These calculated values have been blurred a little, so none is exact

| Compound | Symmetry | Case | Method | Remark | Result |
|---|---|---|---|---|---|
| hafnium zirconate | Pc | strontium-tantalum pair (Sr_Hf–Ta_Hf), ordered alloy structure | approximate HSE06 | some electrons of Sr_Hf–Ta_Hf(-5) may be the host's own; Sr_Hf–Ta_Hf(-5) may not be converged | transition level above valence band (-3/-5) 5.6 eV |
| h-boron nitride | P6₃/mmc | carbon-vacancy pair (C_N–V_B) | approximate HSE06 | C_N–v_B(0) can rearrange into a lower defect; C_N–v_B can rearrange into a lower defect; v_B can rearrange into a lower defect | binding energy (positive if they attract) (between neutral defects) 2.76 eV |
| α-quartz silicon dioxide | - | boron incorporated on the silicon sublattice | approximate HSE06 | - | transition level above valence band (+1/0) 0.79 eV |
| wurtzite gallium(III) nitride | - | arsenic-calcium pair (As_N–Ca_Ga) | approximate HSE06 | As_N–Ca_Ga can rearrange into a lower defect | transition level above valence band (+1/0) 0.74 eV |